# Estimates from a network trained on simulations for real and hypothetical materials

tetragonal Pt2Si(112)/cubic CuI(100) stack; ML-r²SCAN+rVV10 with HSE06 band edges (remark: this method failed a lab check); Schottky barrier height for electrons 2.08 eV
tetragonal NiTa4B6N (space group I4mm); ML-r²SCAN; estimated E_gap 0.00 eV
triclinic Tl3As4S3F12 (space group P1); ML-r²SCAN; electron effective mass m* 4.2 m_e
monoclinic CoKGeSe3 (space group P21/m); ML-r²SCAN; electron effective mass m* 1.24 m_e
trigonal Ta2N(10-10) with a cubic ZrRu(100) overlayer; ML-r²SCAN+rVV10 (remark: this method failed a lab check); interfacial work of separation 4.77 J/m2
Ti3Pd4Si (space group Pmma); ML-r²SCAN; estimated E_gap 0.00 eV
tetragonal SnSrP (space group P4/nmm), Sr–Sn antisite pair, charge: 0; ML-r²SCAN+rVV10; energy cost of swapping two nearby atoms 2.28 eV
cubic Pt2SnZrO8 (space group Pm-3), fluorine replacing oxygen; ML-HSE06 (remark: further charges may be stable); charge-state transition level (+/0) referenced to the VBM 1.96 eV
orthorhombic YSr4CsAs4 (space group Pmc21); ML-r²SCAN+rVV10 (remark: without LO-TO splitting); ω_max(Γ) 214 cm^-1
(Ti,Ac)Ox-inserted amorphous SiO2/HfO2 (inserted cations: 75% Ti, 25% Ac); ML-r²SCAN (remark: a learned potential made the glass; this method failed a lab check; the HfO2 is largely crystalline); Vt shift -0.238 V
ThPdTe (space group P213), (100) surface; ML-RPBE; RPBE adsorption energy of N -1.17 eV
hexagonal Zr2N2S(0001)/monoclinic La2SiO5(010) heterojunction; ML-r²SCAN+rVV10 with HSE06 band edges; Ev(Zr2N2S) - Ev(La2SiO5) 2.15 eV
triclinic V2MoO10Se2 (space group P-1); ML-r²SCAN; effective mass of holes 6.4 m_e
tetragonal Y2SClOF (space group P4/nmm), (001) face, from the bulk band edges; ML-HSE06; valence band maximum below the vacuum level 7.28 eV
tetragonal Sr3La4Sn3As2Pd8 (space group P-4m2); ML-r²SCAN; plasma frequency 2.67 eV
Fe$_{64}$Co$_{12}$Ta$_9$B$_{15}$ glass (at.%); ML-r²SCAN (remark: a learned potential made the glass); formation energy relative to the pure elements 0.05 eV per atom